Rough figures, taken from calculations and perturbed at random.

For the double acceptor level (2-/-) above E_v of a W vacancy neighboring an O-on-Se substitution in 2H-tungsten diselenide, approximate DFT-r2SCAN yields about 0.19 eV.
We report the approximate DFT-HSE06 metastable triple acceptor level (3-/2-) above E_v for H at an interstitial site neighboring a Hf vacancy in hafnon (hafnium silicate) as 1.27 eV.
The short answer is that the approximate r²SCAN+rVV10 with HSE06 band edges VBO (bottom layer relative to the top layer) for TiNBr on GaTe (remark: unreliable, as it has next to no gap; this method failed a lab check: barrier for holes) is 1.04 eV.
[approximate DFT-HSE06] The CBO (GaAs relative to Ge) for the interface of GaAs on Ge(110) is -0.07 eV.
Result for 1L-phosphorene/1L-PdSe2 (remark: this method failed a lab check: barrier for holes), approximate r²SCAN+rVV10 with HSE06 band edges level, VBO (bottom layer relative to the top layer): -0.14 eV.
Applied to 1L-PtTe2/1L-HfSeS (remark: unreliable, as it has next to no gap; this method failed a lab check: barrier for holes), approximate r²SCAN+rVV10 with HSE06 band edges gives the VBO (bottom layer relative to the top layer) as -1.50 eV.
The predicted ΔE_seg (bulk reference) for the S dopant occupying Si site 1 in plane 1 of an amorphous Ti0.62Si0.38 contact to Si (2 Ti and 5 Si nearest neighbors, sample 2), using approximate HSE06 with spin–orbit coupling, is about -1.93 eV.
In this work, the highest transition state energy for dopant hopping for vacancy-assisted diffusion of substitutional Cl on O sites in monoclinic zirconia (q=+3) at the approximate DFT-HSE06 level is 1.76 eV.
The dopant segregation energy (interface minus Ge bulk) for substitutional Sb on Ge or Si sites at the Ge/Si(111) interface (sheet concentration of 1.95×10¹⁴ atoms/cm²), according to approximate DFT-HSE06, is about -0.3 eV.
